Surrogate-model predictions

- Fm-3m SrO(100) on Fm-3m NaI(100): surrogate r2SCAN+rVV10 work of separation 0.34 J/m²
- CaTiO3(001) covered by PbTe(100): surrogate r2SCAN+rVV10 work of separation 0.43 J/m²
- Rh2O3(010) covered by NaAlF4(010): surrogate r2SCAN+rVV10 work of separation 0.45 J/m²
- PtS(101) covered by Ir2P(100): surrogate r2SCAN+rVV10 (remark: this method failed a lab check: work of separation) work of separation 2.52 J/m²
- Fm-3m Au(100) on R-3m MoB2(01-12): surrogate r2SCAN+rVV10 work of separation 2.93 J/m²
- MgTe(11-20) covered by Ba3GeO(010): surrogate r2SCAN+rVV10 work of separation 0.87 J/m²
- LaBi(100) covered by Nb4N5(001): surrogate r2SCAN+rVV10 work of separation 1.61 J/m²
- F-43m InAs(100) on Pnnm CaCl2(110): surrogate r2SCAN+rVV10 work of separation 0.3 J/m²
- P63/mmc Co(0001) on Cmcm YSi(010): surrogate r2SCAN+rVV10 work of separation 2.38 J/m²
- film of Ca(001) on TaC(110): surrogate r2SCAN+rVV10 (remark: this method has passed no lab check, and failed one on pairs that react) work of separation 3.08 J/m²
- Ag(111) covered by HgIn(01-12): surrogate r2SCAN+rVV10 work of separation 1.59 J/m²
- Ga2Te5(101) covered by ScGe(111): surrogate r2SCAN+rVV10 (remark: this method failed a lab check: work of separation) work of separation 1.02 J/m²
- Pm-3m YB6(110) on R-3m Ba3As2O8(01-12): surrogate r2SCAN+rVV10 (remark: this method failed a lab check: work of separation) work of separation 1.59 J/m²
- BaO2(001) covered by Bi4Se3(0001): surrogate r2SCAN+rVV10 (remark: this method failed a lab check: work of separation) work of separation 0.39 J/m²
- NaHoS2(10-14) covered by NdOBr(001): surrogate r2SCAN+rVV10 work of separation 0.38 J/m²
- R32 Ni3S2(10-11) on P6/mmm YCu5(10-10): surrogate r2SCAN+rVV10 work of separation 2.62 J/m²